These calculated values have been blurred a little, so none is exact.

Approximate HSE06 puts the binding energy (isolated defects minus complex) for neutral defects for a Mg–Al defect pair (MgSi–AlSi) in 4H-carborundum at about 0.98 eV.
If approximate r²SCAN is used for Zr on Sc's site next to a vacancy of O in cubic Sc2O3 (Ia-3), the resulting lowest energy found at a separation of 4.2 Å relative to the nearest-neighbor pair (charge state +3) is about -0.43 eV.
Entry for CuBSe₂(101)/cubic La₂O₃(110): approximate r2SCAN+rVV10 with HSE06 band edges electron barrier from La₂O₃ into CuBSe₂ = -1.1 eV.
The predicted mean segregation energy ΔE_seg per point defect for the O-doped Mo Σ3(111) GB (substitution at the open site, 2-fold cell), using approximate r2SCAN (Ansatz, on a learned potential's structure, grain ang: 15, mesh ang: 32), is 0.18 eV.
Property: migration barrier in the (0 0 1) plane; system: migration of the Be_Ga–Va_Ga pair in wurtzite gallium mononitride (4- charge state) (remark: The guest and the vacancy have formal charges of one sign, so they may repel, and be kept together only by the definition); approximate HSE06 value: about 2.40 eV.
The approximate r²SCAN value of the ΔE_m for 3D migration for Mnᵢ diffusion in zinc blende gallium monoarsenide (1+ charge state, unpaired electrons: 4) is about 0.04 eV.
When the P dopant occupying void site 2, surrounded by 3 Ti and 5 Si atoms, in the film of amorphous-Ti₀.₅₀Si₀.₅₀-on-Si contact sample 23 is treated with approximate r2SCAN (Ansatz, on VASP's structure, k points: 4), the segregation energy relative to the bulk is about 0.86 eV.
Question: For Sn in hcp Co at 700 K, what is the grain-boundary segregation free energy ΔG_seg in approximate r²SCAN? Answer: about -0.45 eV.
[approximate r2SCAN (Ansatz, on VASP's structure)] The electron barrier height shift for As in a void of the film (site 3, with 4 Ti and 4 Si as neighbours) at a contact of amorphous Ti0.50Si0.50 on Si, sample 17 is 0.1 eV.
As for a Mn₃Ga(001)/HfTe₃(001) junction, the ideal work of separation (W_sep) with approximate r2SCAN+rVV10 comes out at 1.90 J m⁻².
Q: What is the approximate HSE06 charge-state transition level (0/-2) referenced to the VBM for C on P's site next to a vacancy of P in zinc-blende InP (F-43m) (remark: at or just beyond a band edge in HSE06)? A: 1.49 eV.
The binding energy (isolated defects minus complex) for (Al_Hf–F_O)⁰ formed from Al_Hf⁻¹ + F_O⁺¹ obtained with approximate HSE06 for a F–Al defect pair (FO–AlHf) in monoclinic hafnium(IV) oxide (No. 14) is 0.6 eV.
The value we adopt for the approximate r2SCAN (VASP, unrelaxed, k points: 4, spin orbit: False) segregation energy relative to the bulk of the a-Ti₀.₃₃(Si,Ge)0.67/Si₀.₅Ge₀.₅ interface with Sn replacing Ge at site 1 of the amorphous film (1 Ti and 4 Ge neighbours, sample 2) is about -0.6 eV.
In approximate r2SCAN+rVV10, the ideal work of separation (W_sep) associated with a ZrMo₂(111)/TaNi₃(010) junction is about 5.32 J m⁻².
If you need the energy difference ΔE for Si-site substitution in bulk-like Si, measured from the main interface site for Mg incorporated on Ge or Si sites at the boundary between the Si₀.₅Ge₀.₅ layer and the underlying Si(001) (1.69×10¹⁴ per cm²) (remark: the alloy is an ordered stand-in), approximate HSE06 gives about 0.55 eV.
The approximate r²SCAN prediction for the charge-state transition level (+5/+4) referenced to the VBM of a N–La defect pair (NO–LaHf) in baddeleyite-type hafnium(IV) oxide (remark: La_Hf–N_O(+5) may not be converged; La_Hf–N_O(+4) may not be converged; the host may rearrange around La_Hf–N_O(+4)) is about -0.38 eV.
The approximate HSE06 + SOC hole barrier from CdS₀.₁₂₅Se₀.₅₆₂₅Te₀.₃₁₂₅ into MgS₀.₅Te₀.₅ for the CdS₀.₁₂₅Se₀.₅₆₂₅Te₀.₃₁₂₅–MgS₀.₅Te₀.₅ heterointerface, pseudomorphic on ZnTe(001) is about 0.41 eV.
